These calculated values have been blurred a little, so none is exact.

We consider a film of Al(001) on NaF(110) (rock salt structure), for which the approximate r2SCAN+rVV10 with HSE06 band edges φBn is 1.75 eV.
In this work, the φBn for AuCu3 on GaN(000-1) (remark: this method failed its lab check) at the approximate r2SCAN with HSE06 band edges level is 2.18 eV.
For Y on GaSb(110) (remark: this method failed a lab check: a barrier's change between two contacts on one III–V crystal; this method failed a lab check: a barrier's change between two nitrides or other such compounds on Si or Ge), we find the approximate r2SCAN with HSE06 band edges φBn to be about 0.2 eV.
For a CrB-type NiB(110)/trigonal Er2O2Se(01-11) stack (remark: this method failed a lab check: a barrier's change between two metals on one substrate; 4f levels left out), the φBn at the approximate r2SCAN+rVV10 with HSE06 band edges level of theory is about 1.04 eV.
For the φBn of TiAl on Ga2AsP(001) (remark: this method failed a lab check: a barrier's change between two contacts on one III–V crystal; this method failed a lab check: a barrier's change between two nitrides or other such compounds on Si or Ge), approximate r2SCAN with HSE06 band edges yields about 0.7 eV.
Method: approximate r2SCAN+rVV10 with HSE06 band edges; property: φBn; structure: a film of Al(111) on TeO2(101) (paratellurite structure) (remark: the interface didn't stay intact); value: 2.03 eV.
Within the approximate r2SCAN+rVV10 with HSE06 band edges approximation, the φBn for a cubic Laves phase YPt2(100)/tetragonal PdSe(001) stack (remark: this method failed a lab check: a barrier's change between two metals on one substrate) takes the value about -0.2 eV.
For a film of Ga(010) on BeO(11−20) (wurtzite structure), the approximate r2SCAN+rVV10 with HSE06 band edges φBn is about 4.8 eV.
Question: For LaB6 on AlN(000-1) (remark: this method failed its lab check), what is the φBn in approximate r2SCAN with HSE06 band edges? Answer: 3.0 eV.
If you need the φBn for TaC on c-BN(110) (remark: this method failed its lab check), approximate r2SCAN with HSE06 band edges gives about 3.2 eV.
Estimated φBn for RuB2 on diamond(110) (remark: this method failed its lab check) (approximate r2SCAN with HSE06 band edges): 4.43 eV.
For HfSi2 on Si(111), with interfacial Al (remark: this method failed its lab check), the φBn expected from approximate r2SCAN with HSE06 band edges is 0.2 eV.
The value we adopt for the approximate r2SCAN with HSE06 band edges φBn of NiSi2 on Si(001), with segregated Ge (remark: this method failed its lab check) is 0.3 eV.
With exchange and correlation described by approximate r2SCAN with HSE06 band edges, the φBn for PdSi on Ga2AsP(001) (remark: this method failed a lab check: a barrier's change between two contacts on one III–V crystal; this method failed a lab check: a barrier's change between two nitrides or other such compounds on Si or Ge) is about 1.28 eV.
If approximate r2SCAN+rVV10 with HSE06 band edges is used for a D03 LaMg3(110)/rhombohedral Sb2Te3(0001) stack (remark: this method failed a lab check: a barrier's change between two metals on one substrate), the resulting φBn is 0.22 eV.
Q: What is the approximate r2SCAN+rVV10 with HSE06 band edges φBn for a marcasite-type CuSe2(101)/orthorhombic PtO2(110) stack (remark: this method failed a lab check: a barrier's change between two metals on one substrate)? A: 1.1 eV.
The φBn that approximate r2SCAN+rVV10 with HSE06 band edges assigns to a film of Zr(0001) on ZrO2-terminated BaZrO3(001) (cubic perovskite structure) is 0.6 eV.
